At the ML-HSE06 hybrid DFT level, Pt2PdGa in Cmcm, orthorhombic shows a predicted band gap of 0.00 eV.
According to ML-HSE06 hybrid DFT, K2Rb2CdSbAs in R3m, rhombohedral has a predicted band gap of 1.15 eV.
At the ML-HSE06 hybrid DFT level, Ag2CuVTe4 in P-42m, tetragonal shows a predicted band gap of 1.04 eV.
According to ML-HSE06 hybrid DFT, VFe6O4(PO4)4 in P-1 has a predicted band gap of 1.87 eV.
At the ML-HSE06 hybrid DFT level, Sr9Ni2Cd4O14 in C2/m, monoclinic shows a predicted band gap of 2.06 eV.
At the ML-HSE06 hybrid DFT level, SrAu2O2 in I4_1/amd, tetragonal shows a predicted band gap of 2.64 eV.
At the ML-HSE06 hybrid DFT level, ordered Sn0.5Ge0.5Pb4F10 in P-42m, tetragonal shows a predicted band gap of 4.95 eV.
At the ML-HSE06 hybrid DFT level, MnPdWS4 in Cm, monoclinic shows a predicted band gap of 0.00 eV.
At the ML-HSE06 hybrid DFT level, SrAl2Ge in P4/mmm, tetragonal shows a predicted band gap of 0.00 eV.
At the ML-HSE06 hybrid DFT level, Ga2S3 in Cc shows a predicted band gap of 2.91 eV.
At the ML-HSE06 hybrid DFT level, K14Li14Mg5Ti7TeSe32 in P2_1/c, monoclinic shows a predicted band gap of 2.72 eV.
At the ML-HSE06 hybrid DFT level, ordered InSb0.25P0.75 in P2_1/m, monoclinic shows a predicted band gap of 0.42 eV.
According to ML-HSE06 hybrid DFT, ordered Sr0.5Ca0.5NpO4 in P2/c, monoclinic has a predicted band gap of 2.94 eV.
According to ML-GW (G0W0@r2SCAN), CsK2PaF8 in I-4m2, tetragonal has a predicted band gap of 9.51 eV.
According to ML-HSE06 hybrid DFT, Y2Sc2Ti5Si6C in Pmmn has a predicted band gap of 0.00 eV.
According to ML-HSE06 hybrid DFT, In2SiF6 in Fmmm, orthorhombic has a predicted band gap of 2.99 eV.
According to ML-HSE06 hybrid DFT, C12H16N2O in P2/c has a predicted band gap of 4.29 eV.
According to ML-HSE06 hybrid DFT, Ag2HgGeSe2S2 in P-1, triclinic has a predicted band gap of 1.20 eV.
According to ML-HSE06 hybrid DFT, SrLi3Np3P3N4 in P2/c, monoclinic has a predicted band gap of 0.22 eV.
At the ML-HSE06 hybrid DFT level, Ba2Ag2CuZnF14 in C2/c shows a predicted band gap of 1.98 eV.
According to ML-HSE06 hybrid DFT, ordered Cd0.125Mg0.875S in Cm, monoclinic has a predicted band gap of 4.09 eV.
According to ML-GW (G0W0@r2SCAN), CrTaO4 in P2/m, monoclinic has a predicted band gap of 2.87 eV.
At the ML-HSE06 hybrid DFT level, Mg2Si2XeF14 in P-1, triclinic shows a predicted band gap of 5.01 eV.
According to ML-DD-r2SCANH with spin-orbit coupling, Na4ReN4O10 in Pc, monoclinic has a predicted band gap of 4.98 eV.